In place of calculations or measurements, all entries below give a machine-learned model's estimate of what the named method would yield. Some random noise has been added.

Property: total binding energy (fully separated minus clustered, neutral charge states throughout); system: a vacancy decorated with two Ge and one N on adjacent substitutional sites in silicon; ML-estimated HSE06 value: 3.36 eV.
We report the ML-estimated HSE06 trap binding energy (last interstitial only, all species neutral, positive if trapped) for an interstitial W atom held at a vacancy with one B on neighbouring lattice sites in Si as about 3.76 eV.
Method: ML-estimated r2SCAN; property: work of separation; structure: an overlayer of Re(0001) on TiO2(101) (rutile structure) with 3.0 atoms/nm² of Cr at the buried interface (remark: not checked against measurements); value: 1.94 J/m2.
For the Ag interstitial next to one Ti atom in place of a host Sn atom in SnO (remark: all defects neutral), we find the ML-estimated HSE06 binding energy to be 0.7 eV.
The entry for the C_i defect at the interface between La5Si3 and Si(001) (remark: an idealized interface) records the ML-estimated r2SCAN dopant segregation energy (best interface site relative to the semiconductor interior, negative if the interface is preferred) as about -2.72 eV.
ML-estimated HSE06 predicts the binding energy (separated minus paired, all defects neutral) for Ag at a site normally held by La immediately neighbouring interstitial Nb in La2O3 to be 6.33 eV.
The entry for Ag(111)/MoSi2(001) (molybdenum disilicide structure) with an amount of F equivalent to 0.38 ML between film and substrate (remark: this method has passed no lab check, and failed one on pairs that react) records the ML-estimated r2SCAN+rVV10 relaxed adhesion energy (work per area to split the interface, minimized over which surface keeps the impurity) as 0.9 J/m².
Q: What is the ML-estimated r2SCAN segregation energy (dopant energy at the best interface site minus that inside the semiconductor) for Lu3Si5 on Ge(110) with the Ta interstitial at the interface (remark: an idealized interface)? A: -2.3 eV.
The defect binding energy (pair and separate parts all uncharged, positive means bound) obtained with ML-estimated HSE06 for the first-neighbour pair formed by a single Cr interstitial and the N interstitial in Hf0.5Zr0.5O2 in hafnia's polar orthorhombic form, with Hf and Zr in alternate (001) planes is 5.6 eV.
In this work, the bulk-to-interface transfer energy (dopant energy at the best interface site minus that in the semiconductor) for the ZrSi2/Ge(001) interface with Li at an interstitial site (remark: an idealized interface) at the ML-estimated r2SCAN level is -0.86 eV.
The entry for an overlayer of Zr(0001) on A-type sesquioxide-type La2O3(0001) with 1.08 ML of N at the buried interface (remark: not checked against measurements) records the ML-estimated r2SCAN film-substrate work of separation (including relaxation, with the impurity remaining on the surface where it is more stable) as 1.0 J/m2.
At the ML-estimated r2SCAN+rVV10 level, the impurity-modified work of separation for a layer of Cd(0001) on a substrate of lithium niobate-type LiNbO3(11-20) with S at an areal density of 9.8 nm^-2 sandwiched between them (remark: this method failed a lab check: a work of adhesion's change between two substrates) is about 0.47 J/m².
Going by ML-estimated r2SCAN+rVV10, the relaxed separation work (lower of the values for leaving the impurity on the film or on the substrate) for Mo-ended cubic perovskite-type SrMoO3(001) coated with In(101), with 11.5 C atoms per square nanometre at the boundary (remark: this method has passed no lab check, and failed one on pairs that react) should be about 0.86 J/m2.
The binding energy (separated minus paired, all defects neutral) obtained with ML-estimated HSE06 for Au at an interstitial site as a nearest neighbour of the As_Ge substitutional defect in Ge is 0.7 eV.
